At the ML-r2SCAN+D4 level, the lithium lanthanum telluride LiLaTe$_2$ [Pmmn] shows a formation energy per atom of -1.6 eV per atom.